Machine-learning estimates for real and hypothetical materials (not first-principles results).

Al₄C₄Hf (0001) surface in P3̄m1 by ML-RPBE → DFT-RPBE adsorption energy E_ads of H -0.04 eV
Ge₀.₁₂₅Si₀.₈₇₅/Ge₀.₉₆₈₇₅Si₀.₀₃₁₂₅ on a (001) Si₀.₂₅Ge₀.₇₅ substrate by ML-HSE06 + spin-orbit coupling (remark: this method failed a lab check) → ΔEc (Si₀.₀₃₁₂₅Ge₀.₉₆₈₇₅ relative to Si₀.₈₇₅Ge₀.₁₂₅) 0.65 eV
a-La₀.₇Al₀.₃O₁.₅ in contact with AlGaAs₂ by ML-r2SCAN with hybrid band edges (remark: a learned potential made the glass; this method failed a lab check) → conduction band offset (CBO, barrier for electrons) 1.50 eV
K2ZnSiO4 in P-6m2 by ML-DFT-r2SCAN → formation energy from the elements -2.28 eV/atom